Ge4Ni25Pt2 (Pbam, no. 55) | ML-DFT (r2SCAN) | estimated E_gap: 0.0 eV
melt-quenched amorphous 52BaO–48ZrO2 (mol%) | ML-DFT (r2SCAN) (remark: a learned potential made the glass) | dielectric constant κ (static): 17